Surrogate-model predictions

Compound; Method; Remark; Work of separation [J/m²]
cubic HfIr3(100) deposited on orthorhombic K2Se3(010); ML-predicted r2SCAN+rVV10; this method failed a lab check: work of separation; 2.84
tetragonal Hf2Ge(112) deposited on hexagonal Hf2S(0001); ML-predicted r2SCAN+rVV10; -; 3.56
tetragonal YSi2(101) deposited on orthorhombic CaNb2O6(100); ML-predicted r2SCAN+rVV10; this method failed a lab check: work of separation; 1.28
P63/mmc Sm(0001) on Pnma Sr2Sn(101); ML-predicted r2SCAN+rVV10; this method failed a lab check: work of separation; 1.42
cubic LaMg(111) deposited on cubic Si(110); ML-predicted r2SCAN+rVV10; this method failed a lab check: work of separation; 2.64
hexagonal MnSb(10-11) deposited on hexagonal Mg(10-10); ML-predicted r2SCAN+rVV10; -; 1.7
orthorhombic Nb3B4(001) deposited on cubic TiRe(100); ML-predicted r2SCAN+rVV10; -; 5.36
Fm-3m Ni(100) on Pnma YScO3(001); ML-predicted r2SCAN+rVV10; this method failed a lab check: work of separation; 1.85
rhombohedral Bi(0001) deposited on hexagonal AlN(10-10); ML-predicted r2SCAN+rVV10; this method failed a lab check: work of separation; 0.58
hexagonal ZrNi3(10-10) deposited on tetragonal In(001); ML-predicted r2SCAN+rVV10; -; 2.91
orthorhombic V3B4(001) deposited on cubic UO3(100); ML-predicted r2SCAN+rVV10; this method failed a lab check: work of separation; 3.39
CuAu(101) on top of Li2CO3(001) (zabuyelite structure); ML-predicted r2SCAN+rVV10; this method failed a lab check: a work of adhesion's change between two substrates; 0.49
Pm-3m Sr3SnO(100) on Fm-3m BaS(100); ML-predicted r2SCAN+rVV10; this method failed a lab check: work of separation; 0.56
trigonal SrMg2N2(0001) deposited on rhombohedral RbHoSe2(0001); ML-predicted r2SCAN+rVV10; -; 0.2
Pnma K2SO4(100) on Pnma LaBO3(011); ML-predicted r2SCAN+rVV10; -; 0.93
orthorhombic SrGa2Te4(010) deposited on tetragonal PdSe(100); ML-predicted r2SCAN+rVV10; -; 0.73
Fm-3m Al(110) on P63/mmc Nb2AlC(0001); ML-predicted r2SCAN+rVV10; -; 3.85
orthorhombic LiC(101) deposited on trigonal Rb2PtC2(10-10); ML-predicted r2SCAN+rVV10; -; 0.32
Ag(111) on top of WO3(010) (monoclinic tungsten trioxide structure); ML-predicted r2SCAN+rVV10; this method failed a lab check: a work of adhesion's change between two substrates; 0.61
orthorhombic ScSi(010) deposited on hexagonal Nb3S4(10-10); ML-predicted r2SCAN+rVV10; -; 1.61
Im-3m V(110) on I4/mmm In(001); ML-predicted r2SCAN+rVV10; -; 2.7
Fe(110) on top of Sc-ended ScB2(11−21) (aluminium diboride structure); ML-predicted r2SCAN+rVV10; this method has passed no lab check, and failed one on pairs that react; 3.39
monoclinic Pd5B2(100) deposited on TiSi2(001) [Fddd]; ML-predicted r2SCAN+rVV10; -; 3.37
cubic NdZn(110) deposited on cubic Ta(100); ML-predicted r2SCAN+rVV10; -; 2.92
P63/mmc Zr(0001) on P63/mmc Ru(10-11); ML-predicted r2SCAN+rVV10; -; 5.45
hexagonal Ti3SiC2(0001) deposited on hexagonal Dy(10-11); ML-predicted r2SCAN+rVV10; -; 3.52
C2/m Ni3Sn4(001) on Pnma FeB(001); ML-predicted r2SCAN+rVV10; -; 3.02
cubic Ir(100) deposited on tetragonal CuGaTe2(103); ML-predicted r2SCAN+rVV10; this method failed a lab check: work of separation; 2.95
tetragonal PtS(110) deposited on orthorhombic ZnSiN2(100); ML-predicted r2SCAN+rVV10; -; 1.96
tetragonal Mo3B2(201) deposited on tetragonal Cu2HgSiTe4(110); ML-predicted r2SCAN+rVV10; this method failed a lab check: work of separation; 2.08
orthorhombic Ti6Ge5(011) deposited on tetragonal NbP(101); ML-predicted r2SCAN+rVV10; -; 3.55
cubic Pd(100) deposited on tetragonal LiOH(001); ML-predicted r2SCAN+rVV10; this method failed a lab check: work of separation; 0.54